| Formula | Space group | Case | Method | Remark | Result |
|---|---|---|---|---|---|
| YScTe2Se2 | P-1 | Se-on-Y antisite defect (Se_Y), Δμ at the growth limit of lowest defect ΔH_f | ML-r2SCAN+rVV10 with HSE06 band edges | further charges may be stable | formation energy with Fermi level in mid gap 1.51 eV |
| Li2ZnSnSe4 | R3 | Li vacancy (V_Li), Δμ at the growth limit of lowest defect ΔH_f | ML-r2SCAN with HSE06 band edges | further charges may be stable | formation energy with Fermi level in mid gap 0.62 eV |
| GeSi2C3 | Cmc2_1 | H interstitial (H_i) | an ML model of the study of a defect (r2SCAN+rVV10, against HSE06's band edges) | further charges may be stable | defect's formation energy in mid-gap, under the growth that favours it 2.82 eV |
| pyrope garnet Mg3Al2Si3O12 | - | Cl incorporated on the O sublattice (Cl_O), Δμ at the growth limit of lowest defect ΔH_f | ML-r2SCAN with HSE06 band edges | further charges may be stable | formation energy with Fermi level in mid gap 2.40 eV |
| CsTl3Sb4Te6Se2 | Pbca | Se self-interstitial (Se_i), Δμ at the growth limit of lowest defect ΔH_f | ML-r2SCAN+rVV10 with HSE06 band edges | further charges may be stable | formation energy with Fermi level in mid gap 0.89 eV |
| C12H17Cl2N2O3Re | P1 | N vacancy, in the growth that favours it most | ML-r2SCAN+rVV10 with HSE06 band edges | further charges may be stable | formation energy with Fermi level in mid gap 1.70 eV |
| CdFeTe2 | I-42d | Mn incorporated on the Fe sublattice (Mn_Fe) | an ML model of the study of a defect (r2SCAN, against HSE06's band edges) | further charges may be stable | defect's formation energy in mid-gap, under the growth that favours it 0.20 eV |
| Mg2TiON2 | P-3m1 | N on Ti's site, in the growth that favours it most | ML-r2SCAN with HSE06 band edges | further charges may be stable | formation energy with Fermi level in mid gap 7.04 eV |
| La3WO6Cl3 | P6_3/m | Ru incorporated on the O sublattice (Ru_O) | an ML model of the study of a defect (r2SCAN, against HSE06's band edges) | further charges may be stable | defect's formation energy in mid-gap, under the growth that favours it 2.64 eV |
| Sr2Bi2O2Se3 | C2/m | Sn on Bi's site, in the growth that favours it most | ML-r2SCAN with HSE06 band edges | further charges may be stable | formation energy with Fermi level in mid gap 0.64 eV |
| RbNbTe2 | P6_3/mmc | Sn incorporated on the Te sublattice (Sn_Te), Δμ at the growth limit of lowest defect ΔH_f | ML-r2SCAN with HSE06 band edges | further charges may be stable | formation energy with Fermi level in mid gap 1.45 eV |
| ScAsO4 | I4_1/amd | Mo incorporated on the As sublattice (Mo_As), Δμ at the growth limit of lowest defect ΔH_f | ML-r2SCAN with HSE06 band edges | further charges may be stable | formation energy with Fermi level in mid gap -0.01 eV |
| HfTaN3 | Pcca | C incorporated on the N sublattice (C_N), Δμ at the growth limit of lowest defect ΔH_f | ML-r2SCAN with HSE06 band edges | further charges may be stable | formation energy with Fermi level in mid gap 2.00 eV |
| enargite-type Cu3PS4 | - | Rh incorporated on the S sublattice (Rh_S), Δμ at the growth limit of lowest defect ΔH_f | ML-r2SCAN with HSE06 band edges | further charges may be stable | formation energy with Fermi level in mid gap 2.29 eV |
| CdGaPS | R3m | H interstitial (H_i), Δμ at the growth limit of lowest defect ΔH_f | ML-r2SCAN with HSE06 band edges | further charges may be stable | formation energy with Fermi level in mid gap 1.48 eV |
| Ba3HfF10 | Cmcm | F vacancy (V_F), Δμ at the growth limit of lowest defect ΔH_f | ML-r2SCAN with HSE06 band edges | further charges may be stable | formation energy with Fermi level in mid gap -1.98 eV |
| BeGe2P2 | P2 | S interstitial (S_i), Δμ at the growth limit of lowest defect ΔH_f | ML-r2SCAN+rVV10 with HSE06 band edges | further charges may be stable | formation energy with Fermi level in mid gap 3.22 eV |
| CaSiO3 | P21/c | C on O's site, in the growth that favours it most | ML-r2SCAN with HSE06 band edges | further charges may be stable | formation energy with Fermi level in mid gap 3.86 eV |
| Ca2SnO4 | Pbam | interstitial Ca, in the growth that favours it most | ML-r2SCAN with HSE06 band edges | further charges may be stable | formation energy with Fermi level in mid gap 2.44 eV |
| Ba2NF | Fd-3m | O incorporated on the N sublattice (O_N), Δμ at the growth limit of lowest defect ΔH_f | ML-r2SCAN with HSE06 band edges | further charges may be stable | formation energy with Fermi level in mid gap -0.22 eV |
| As2Se3 | C2/m | Mn incorporated on the As sublattice (Mn_As), Δμ at the growth limit of lowest defect ΔH_f | ML-r2SCAN+rVV10 with HSE06 band edges | further charges may be stable | formation energy with Fermi level in mid gap -0.02 eV |
| SnNbO3F | Pna2_1 | P incorporated on the O sublattice (P_O) | an ML model of the study of a defect (r2SCAN, against HSE06's band edges, with one trapped carrier's self-interaction removed) | further charges may be stable | defect's formation energy in mid-gap, under the growth that favours it 3.75 eV |
| Mg2Zn3SeS4 | I-4m2 | As incorporated on the S sublattice (As_S), Δμ at the growth limit of lowest defect ΔH_f | ML-r2SCAN with HSE06 band edges | further charges may be stable | formation energy with Fermi level in mid gap 1.09 eV |
| GeSeS | P2_1/c | Sb incorporated on the Ge sublattice (Sb_Ge), Δμ at the growth limit of lowest defect ΔH_f | ML-r2SCAN+rVV10 with HSE06 band edges | further charges may be stable | formation energy with Fermi level in mid gap 1.11 eV |
| GeSi8As7 | P2/m | Al on Si's site, in the growth that favours it most | ML-r2SCAN with HSE06 band edges | further charges may be stable | formation energy with Fermi level in mid gap 0.48 eV |
| MgSc2Se4 | Fd-3m | Zn incorporated on the Mg sublattice (Zn_Mg), Δμ at the growth limit of lowest defect ΔH_f | ML-r2SCAN with HSE06 band edges | further charges may be stable | formation energy with Fermi level in mid gap 0.12 eV |
| Ba3SrO4 | Cmmm | F incorporated on the O sublattice (F_O), Δμ at the growth limit of lowest defect ΔH_f | ML-r2SCAN with HSE06 band edges | further charges may be stable | formation energy with Fermi level in mid gap -1.35 eV |
| Ca3Al2As4 | C2/c | C on As's site, in the growth that favours it most | ML-r2SCAN with HSE06 band edges | further charges may be stable | formation energy with Fermi level in mid gap 1.50 eV |
| Cu2YSbTe4 | P-1 | In incorporated on the Y sublattice (In_Y), Δμ at the growth limit of lowest defect ΔH_f | ML-r2SCAN with HSE06 band edges | further charges may be stable | formation energy with Fermi level in mid gap 0.21 eV |
| BaCuO2 | Cmcm | K incorporated on the Ba sublattice (K_Ba), Δμ at the growth limit of lowest defect ΔH_f | ML-r2SCAN with HSE06 band edges | further charges may be stable | formation energy with Fermi level in mid gap -0.24 eV |
| SrZn3O4 | Cm | Sr vacancy, in the growth that favours it most | ML-r2SCAN with HSE06 band edges | further charges may be stable | formation energy with Fermi level in mid gap 2.13 eV |
| Ba2Mg3F10 | C2/m | Li incorporated on the Mg sublattice (Li_Mg), Δμ at the growth limit of lowest defect ΔH_f | ML-r2SCAN with HSE06 band edges | further charges may be stable | formation energy with Fermi level in mid gap -1.68 eV |